{"compound": "GaN(10-10) (P6_3mc) grown on KCl(100) (Fm-3m)", "method": "ML-r2SCAN+rVV10 with HSE06 band edges", "VBM of the film relative to the substrate [eV]": 2.34}
{"compound": "SrMnO3(111) (Pm-3m) grown on SiO2(01-11) (P3_221)", "method": "ML-r2SCAN+rVV10 with HSE06 band edges", "VBM of the film relative to the substrate [eV]": 1.87}
{"compound": "Rb3TlSn3P4S17", "space_group": "P3_221", "system": "native Rb interstitial (Rb_i)", "method": "ML-HSE06 hybrid DFT", "remark": "further charges may be stable", "(+1/0) charge transition level above the VBM [eV]": 2.16}
{"compound": "CaY4Sb4Te", "space_group": "I4/m", "system": "neutral vacancy on the Sb sublattice (V_Sb), under antimony-rich conditions", "method": "ML-r2SCAN meta-GGA", "E_form [eV]": 3.40}
{"compound": "CsK3Ca2Tl4Cl12", "space_group": "C2/m", "method": "ML-r2SCAN+rVV10", "electron effective mass [m₀]": 0.89}
{"compound": "Pd7Cu", "space_group": "Fm-3m", "method": "ML-r2SCAN meta-GGA", "bulk elastic modulus [GPa]": 182}
{"compound": "In(101) (I4/mmm) deposited on Mo5Ge3(100) (I4/mcm)", "method": "ML-r2SCAN+rVV10", "remark": "this method failed a lab check", "work of separation W_sep [J/m²]": 2.16}
{"compound": "CaPdSn3", "space_group": "I4mm", "method": "ML-r2SCAN meta-GGA", "plasma frequency [eV]": 4.49}
{"compound": "Ti6Ge5(010) (Ibam) contact to GeSe(100) (Pnma)", "method": "ML-r2SCAN+rVV10 with HSE06 band edges", "remark": "this method failed a lab check", "Schottky barrier to the conduction band [eV]": 0.50}
{"compound": "SrSc2(SeO3)4", "space_group": "P-1", "system": "substitutional N impurity at the O site (N_O), defect formation energy minimized over growth conditions", "method": "ML-r2SCAN with HSE06 band edges", "remark": "further charges may be stable", "formation energy with the Fermi level at midgap [eV]": 3.45}
{"compound": "amorphous (Si0.61Ti0.39)O2", "method": "ML-r2SCAN+rVV10", "remark": "a learned potential made the glass", "mass density (ρ) [g cm⁻³]": 2.68}
{"compound": "amorphous germanium-silicon-tellurium-selenium (46 at.% Ge, 12 at.% Si, 20 at.% Te and 22 at.% Se)", "method": "ML-r2SCAN with HSE06's shift", "remark": "a learned potential made the glass; this method failed a lab check", "estimated optical band gap (Tauc) [eV]": 0.64}
{"compound": "Cs4Ge3Te6PtSe3", "space_group": "C2/m", "system": "(20-1) surface, from the bulk band edges", "method": "ML-HSE06 hybrid DFT", "valence band maximum below the vacuum level [eV]": 4.60}
{"compound": "Na8Np2Ta3P3N16", "space_group": "P3m1", "method": "ML-r2SCAN meta-GGA", "estimated Eg [eV]": 0.27}
{"compound": "Ti3NbTc4 (110) surface", "space_group": "I4/mmm", "method": "ML-r2SCAN meta-GGA", "workfunction [eV]": 4.43}
{"compound": "Mg3Si4Se10(SeH)2 bilayer", "method": "ML-r2SCAN+rVV10", "remark": "this method failed a lab check", "ideal work of separation [J/m²]": 0.227}